Sr3Nd4Y2H12O6 (Cm) / ML-r2SCAN meta-GGA (remark: without LO-TO splitting) / ω_max(Γ) 1273 cm-1
Y2In6Ga5Te6Se9 (C2/m) / ML-r2SCAN+rVV10 (remark: without LO-TO splitting) / ω_max(Γ) 254 cm-1
Ni3Mo4O15 (P-1) / ML-r2SCAN+U (remark: without LO-TO splitting) / ω_max(Γ) 964 cm-1
YV5Co3 (P1) / ML-r2SCAN meta-GGA (remark: without LO-TO splitting) / ω_max(Γ) 363 cm-1
NbVZnO6 (P1) / ML-r2SCAN meta-GGA (remark: without LO-TO splitting) / ω_max(Γ) 921 cm-1
ordered Zn0.5Hg0.5Te0.5S0.5 (F-43m) / ML-r2SCAN meta-GGA (remark: without LO-TO splitting) / ω_max(Γ) 248 cm-1
Sr3Tm3Zn4Ga4Ru8 (I-43m) / ML-r2SCAN meta-GGA (remark: without LO-TO splitting) / ω_max(Γ) 262 cm-1
KH19C19N2O6 (C2) / ML-r2SCAN meta-GGA (remark: without LO-TO splitting) / ω_max(Γ) 3402 cm-1
Ni2Si (Pnma) / ML-r2SCAN meta-GGA (remark: without LO-TO splitting) / ω_max(Γ) 407 cm-1
TbSbO4 (P2_1/c) / ML-r2SCAN meta-GGA (remark: without LO-TO splitting) / ω_max(Γ) 781 cm-1
Mg2In2GePt2Cl2O10 (P-1) / ML-r2SCAN+rVV10 (remark: without LO-TO splitting) / ω_max(Γ) 741 cm-1
SrYScO4 (P-62m) / ML-r2SCAN meta-GGA (remark: without LO-TO splitting) / ω_max(Γ) 669 cm-1